ML estimates for known or invented materials (not calculations).

[ML-HSE] KZn4As3S12 in R3: electronic permittivity = 4.85
[an ML model of a dielectric-dependent hybrid with spin–orbit coupling] Ba0.5Sr0.5Sn0.25Ge0.75O3/Sr0.5Ca0.5ZrO3 heterojunction, strained to BaZr0.75Ti0.25O3 (001) (remark: this method failed a lab check): hole barrier from the first layer into the second = 0.61 eV
[an ML model of the study of adsorption in HSE06+D4 (starting from r2SCAN's structures)] GdB2 in P-31m, (0001) surface: adsorption energy of H by HSE06+D4 = -1.15 eV
[ML-r²SCAN] Sc6SiGe2O15 in C2/c (remark: without LO-TO splitting): highest zone-center phonon = 951 cm-1
[ML-HSE] Ba3Na3Nb2OsO12 (120) surface in Amm2, from the bulk band edges: ionization potential = 4.92 eV
[ML-r2SCAN+rVV10] InAsS3 in Pnma: hole mass = 1.40 m_e
[ML-r2SCAN+rVV10] Sn3SbAs2 in Fmm2: bulk modulus = 60 GPa
[ML-r²SCAN] Ac3GeSi2 (105) surface in Immm: work function = 2.99 eV
[ML-r²SCAN] C12H17PS3 in P21: mean lattice thermal conductivity with one isotope of each element at 300 K by the Boltzmann equation in r2SCAN = 1.08 W/(m K)
[ML-r²SCAN] Co2Pd5Pt5 (041) surface in Cmmm: adsorption energy of O by r2SCAN = 0.67 eV
[ML-HSE] (H3O)4(TeO4)2·9H2O in Cm: estimated band gap = 5.17 eV
[ML-r2SCAN+rVV10 with HSE06 band edges] cubic Rb3AuO(110) on hexagonal Si3N4(10-10): valence offset (film less substrate) = 0.95 eV
[ML-r²SCAN] K4Cu2O (20-1) surface in C2/m: surface energy = 0.14 J/m2
[ML-r2SCAN with HSE06 band edges] AlGaSb2(001) covered by ZrPd3 (remark: this method failed a lab check): electron barrier = 0.51 eV
[ML-r2SCAN+rVV10] Mg2TiAl (110) surface in P4/mmm: work function = 3.75 eV
[ML-r²SCAN] CuNi3ZnAl in P2/m: shear modulus = 72 GPa
[ML-r2SCAN+rVV10] Re(0001)/B-ended MoB2(0001) (rhombohedral MoB2 type) interface (remark: this method failed a lab check): work of separation = 4.83 J/m²
[ML-r2SCAN+rVV10] 2L-CuTe (remark: this method failed a lab check): work of separation = 0.344 J/m²
[ML-r²SCAN] In8Ga8AgAu7 in P-3m1: bulk modulus = 75 GPa
[ML-r2SCAN+rVV10] InGeSiP in Cc: static dielectric constant = 14.5
[ML-r2SCAN+rVV10 with HSE06 band edges] Co(0001)/LiGaO2(010) (β-NaFeO2 type) interface: electron barrier = 1.53 eV
[an ML model of the study of a defect (r2SCAN+rVV10, against HSE06's band edges)] ordered Mg0.2Hg0.8S in I-4m2, Be interstitial (remark: further charges may be stable): defect's formation energy in mid-gap, under the growth that favours it = 0.32 eV
[ML-r²SCAN] Li2TaN2F in Pmmn, (001) surface: surface energy = 0.60 J/m2
[ML-r²SCAN] GaSb(001) covered by ScRh: interface energy = 0.51 J/m²
[ML-r²SCAN] Ba8CaIn4N in P-62c: formation energy = -0.48 eV/atom
[ML-r2SCAN+U and HSE06] Ca2FeAsO6 in P21/c: electronic permittivity = 4.39
[ML-r2SCAN and r2SCAN+rVV10] TlLaSiSe4 in P-1: electronic permittivity = 6.40
[ML-r²SCAN] Si3Sr on an a-SiO2 substrate (remark: a learned potential made the glass; this method failed a lab check): effective work function = 3.09 eV
[ML-r2SCAN+rVV10] 1L MoSi2N4 supported on HfTe2: unrelaxed work of separation = 0.27 J/m²
[ML-r²SCAN] Sr2Au3Rh6 in R-3: formation energy = -0.25 eV/atom
[an ML model of a dielectric-dependent hybrid with spin–orbit coupling] LaGaO3/LaAl0.25Lu0.75O3 heterojunction, strained to K0.5Na0.5NbO3 (001) (remark: this method failed a lab check): hole barrier from the first layer into the second = -0.57 eV
[ML-r2SCAN with hybrid band edges] a-Ga0.7Ti0.3O1.65–4H-SiC interface (remark: a learned potential made the glass; this method failed a lab check): electron barrier = -0.07 eV